CuHfO3 (Cmcm)
functional: ML-HSE06
high-frequency dielectric constant ε$_{∞}$: 4.75

monoclinic SnAl$_{3}$MgP$_{5}$ (#8)
functional: ML-r²SCAN
ε$_{∞}$ (r2SCAN): 7.80

LaAc3Al4O12 (R-3m)
functional: ML-HSE06, on the structure from r2SCAN
high-frequency dielectric constant ε$_{∞}$: 4.05

monoclinic Cu$_{2}$MnO$_{2}$ (#15)
functional: ML-r²SCAN
high-frequency dielectric constant ε$_{∞}$: 7.79

orthorhombic MnCs$_{2}$Se$_{2}$ (#49)
functional: ML-r²SCAN
ε$_{∞}$ (r2SCAN): 4.04

orthorhombic Ti$_{2}$GaO$_{5}$ (#63)
functional: ML-PBEsol+U
high-frequency dielectric constant ε$_{∞}$: 6.68

BaNiP2O7 (P-1)
functional: ML-r2SCAN+U and HSE06
high-frequency dielectric constant ε$_{∞}$: 2.82

orthorhombic HgMg$_{12}$Y$_{14}$Se$_{28}$S$_{6}$ (#36)
functional: ML-r2SCAN and r2SCAN+rVV10
high-frequency dielectric constant ε$_{∞}$: 6.42

ZnGaSbSe (R3m)
functional: ML-r2SCAN and r2SCAN+rVV10
high-frequency dielectric constant ε$_{∞}$: 9.8

monoclinic NdB$_{3}$O$_{6}$ (#9)
functional: ML-r²SCAN
ε$_{∞}$ (r2SCAN): 3.03

tetragonal TaInO$_{4}$ (#141)
functional: ML-HSE06
high-frequency dielectric constant ε$_{∞}$: 3.93

CaAg2SiSe4 (P2221)
functional: ML-r²SCAN
ε$_{∞}$ (r2SCAN): 6.58

monoclinic In$_{2}$ZnLi$_{2}$S$_{5}$ (#8)
functional: ML-r²SCAN
ε$_{∞}$ (r2SCAN): 4.91

HgBeTe2 (I-42d, #122)
functional: ML-HSEsol
high-frequency dielectric constant ε$_{∞}$: 8.8

Mg2V3O9 (P21)
functional: ML-HSE06
high-frequency dielectric constant ε$_{∞}$: 3.60

monoclinic Zr$_{3}$TiO$_{9}$ (#9)
functional: ML-HSE06
high-frequency dielectric constant ε$_{∞}$: 4.45